# ML estimates for real and hypothetical materials

an ML model of a dielectric-dependent hybrid + SOC run on NaNbO₃/K₀.₅Na₀.₅TaO₃ interface (substrate: BaTiO₃(001)) (remark: this method failed a lab check) finished: conduction band step from NaNbO₃ to K₀.₅Na₀.₅TaO₃ = 0.50 eV
an ML model of a dielectric-dependent hybrid + SOC run on β-Al₀.₇₅In₀.₂₅GaO₃/β-(Al₀.₆₂₅Ga₀.₃₇₅)₂O₃ interface (substrate: β-Ga₂O₃(001)) (remark: this method failed a lab check) finished: conduction band step from β-Al₀.₇₅In₀.₂₅GaO₃ to β-Al₁.₂₅Ga₀.₇₅O₃ = 0.65 eV
an ML model of a dielectric-dependent hybrid + SOC run on LaInO₃/Ba₀.₅Pb₀.₅Hf₀.₇₅Ti₀.₂₅O₃ interface (substrate: CaZrO₃(001)) (remark: this method failed a lab check) finished: conduction band step from LaInO₃ to Ba₀.₅Pb₀.₅Hf₀.₇₅Ti₀.₂₅O₃ = -0.99 eV
an ML model of a dielectric-dependent hybrid + SOC run on PbTiO₃/PbZr₀.₂₅Ge₀.₇₅O₃ interface (substrate: LSAT(001)) (remark: this method failed a lab check) finished: conduction band step from PbTiO₃ to PbZr₀.₂₅Ge₀.₇₅O₃ = 0.50 eV
an ML model of a dielectric-dependent hybrid + SOC run on BaSnO₃/PbZr₀.₅Hf₀.₅O₃ interface (substrate: BiSc₀.₂₅Lu₀.₇₅O₃(001)) (remark: this method failed a lab check) finished: conduction band step from BaSnO₃ to PbZr₀.₅Hf₀.₅O₃ = 1.46 eV
an ML model of a dielectric-dependent hybrid + SOC run on PbZr₀.₅Ti₀.₅O₃/KTa₀.₂₅Nb₀.₇₅O₃ interface (substrate: Y₀.₅Bi₀.₅Sc₀.₅Lu₀.₅O₃(001)) (remark: this method failed a lab check) finished: conduction band step from PbZr₀.₅Ti₀.₅O₃ to KTa₀.₂₅Nb₀.₇₅O₃ = -0.98 eV
an ML model of a dielectric-dependent hybrid + SOC run on PbTiO₃/La₀.₅Bi₀.₅AlO₃ interface (substrate: BaGeO₃(001)) (remark: this method failed a lab check) finished: conduction band step from PbTiO₃ to La₀.₅Bi₀.₅AlO₃ = 0.98 eV
an ML model of a dielectric-dependent hybrid + SOC run on β-Al₀.₇₅In₀.₂₅GaO₃/β-(Al₀.₂₅Ga₀.₇₅)₂O₃ interface (substrate: β-Al₁.₂₅Ga₀.₇₅O₃(010)) (remark: this method failed a lab check) finished: conduction band step from β-Al₀.₇₅In₀.₂₅GaO₃ to β-Al₀.₅Ga₁.₅O₃ = 0.03 eV
an ML model of a dielectric-dependent hybrid + SOC run on LaGaO₃/Ba₀.₅Sr₀.₅Hf₀.₂₅Ti₀.₇₅O₃ interface (substrate: La₀.₅Bi₀.₅GaO₃(001)) (remark: this method failed a lab check) finished: conduction band step from LaGaO₃ to Ba₀.₅Sr₀.₅Hf₀.₂₅Ti₀.₇₅O₃ = -2.09 eV
an ML model of a dielectric-dependent hybrid + SOC run on β-Al0.5In0.25Ga1.25O3/β-Al1.25In0.5Ga0.25O3 on β-Ga2O3(001) (remark: this method failed a lab check) finished: conduction band step from β-Al₀.₅In₀.₂₅Ga₁.₂₅O₃ to β-Al₁.₂₅In₀.₅Ga₀.₂₅O₃ = 0.24 eV
an ML model of a dielectric-dependent hybrid + SOC run on La₀.₅Bi₀.₅ScO₃/KTaO₃ interface (substrate: LaAl₀.₇₅Y₀.₂₅O₃(001)) (remark: this method failed a lab check) finished: conduction band step from La₀.₅Bi₀.₅ScO₃ to KTaO₃ = -1.08 eV
an ML model of a dielectric-dependent hybrid + SOC run on SrZrO3/La0.5Y0.5LuO3 on LaYO3(001) (remark: this method failed a lab check) finished: conduction band step from SrZrO₃ to La₀.₅Y₀.₅LuO₃ = 1.45 eV
an ML model of a dielectric-dependent hybrid + SOC run on KTa₀.₂₅Sb₀.₇₅O₃/LaAl₀.₂₅In₀.₇₅O₃ interface (substrate: KTa₀.₅Nb₀.₅O₃(001)) (remark: this method failed a lab check) finished: conduction band step from KTa₀.₂₅Sb₀.₇₅O₃ to LaAl₀.₂₅In₀.₇₅O₃ = 3.15 eV
an ML model of a dielectric-dependent hybrid + SOC run on β-Ga₂O₃/β-Al₀.₂₅In₀.₅Ga₁.₂₅O₃ interface (substrate: β-Ga₂O₃(001)) (remark: this method failed a lab check) finished: conduction band step from β-Ga₂O₃ to β-Al₀.₂₅In₀.₅Ga₁.₂₅O₃ = -0.20 eV
an ML model of a dielectric-dependent hybrid + SOC run on KTa0.25Nb0.75O3/BaZr0.5Sn0.5O3 on LaScO3(001) (remark: this method failed a lab check) finished: conduction band step from KTa₀.₂₅Nb₀.₇₅O₃ to BaZr₀.₅Sn₀.₅O₃ = 3.27 eV
an ML model of a dielectric-dependent hybrid + SOC run on PbSnO₃/Ca₀.₅Pb₀.₅HfO₃ interface (substrate: BaHf₀.₅Sn₀.₅O₃(001)) (remark: this method failed a lab check) finished: conduction band step from PbSnO₃ to Ca₀.₅Pb₀.₅HfO₃ = 1.92 eV
an ML model of a dielectric-dependent hybrid + SOC run on β-Ga₂O₃/β-AlIn₀.₂₅Ga₀.₇₅O₃ interface (substrate: β-Al₀.₅In₀.₅GaO₃(−201)) (remark: this method failed a lab check) finished: conduction band step from β-Ga₂O₃ to β-AlIn₀.₂₅Ga₀.₇₅O₃ = 0.65 eV
an ML model of a dielectric-dependent hybrid + SOC run on β-Al₀.₇₅In₀.₅Ga₀.₇₅O₃/β-(Al₀.₂₅Ga₀.₇₅)₂O₃ interface (substrate: β-Al₁.₂₅In₀.₅Ga₀.₂₅O₃(010)) (remark: this method failed a lab check) finished: conduction band step from β-Al₀.₇₅In₀.₅Ga₀.₇₅O₃ to β-Al₀.₅Ga₁.₅O₃ = 0.49 eV
an ML model of a dielectric-dependent hybrid + SOC run on La₀.₅Y₀.₅Al₀.₂₅Sc₀.₇₅O₃/Ca₀.₅Pb₀.₅SnO₃ interface (substrate: KNbO₃(001)) (remark: this method failed a lab check) finished: conduction band step from La₀.₅Y₀.₅Al₀.₂₅Sc₀.₇₅O₃ to Ca₀.₅Pb₀.₅SnO₃ = -2.29 eV
an ML model of a dielectric-dependent hybrid + SOC run on KTaO₃/NaSbO₃ interface (substrate: BaTiO₃(001)) (remark: this method failed a lab check) finished: conduction band step from KTaO₃ to NaSbO₃ = -1.34 eV
an ML model of a dielectric-dependent hybrid + SOC run on β-In₂O₃/β-Al₁.₂₅In₀.₂₅Ga₀.₅O₃ interface (substrate: β-AlGaO₃(−201)) (remark: this method failed a lab check) finished: conduction band step from β-In₂O₃ to β-Al₁.₂₅In₀.₂₅Ga₀.₅O₃ = 1.76 eV
an ML model of a dielectric-dependent hybrid + SOC run on β-Al1.5In0.5O3/β-Al0.5In0.25Ga1.25O3 on β-Ga2O3(001) (remark: this method failed a lab check) finished: conduction band step from β-Al₁.₅In₀.₅O₃ to β-Al₀.₅In₀.₂₅Ga₁.₂₅O₃ = -0.59 eV
an ML model of a dielectric-dependent hybrid + SOC run on BiAl0.75Lu0.25O3/AgTa0.25Sb0.75O3 on PbTiO3(001) (remark: this method failed a lab check) finished: conduction band step from BiAl₀.₇₅Lu₀.₂₅O₃ to AgTa₀.₂₅Sb₀.₇₅O₃ = -1.09 eV
an ML model of a dielectric-dependent hybrid + SOC run on BaSn₀.₅Ti₀.₅O₃/AgNbO₃ interface (substrate: SrTiO₃(001)) (remark: this method failed a lab check) finished: conduction band step from BaSn₀.₅Ti₀.₅O₃ to AgNbO₃ = -1.84 eV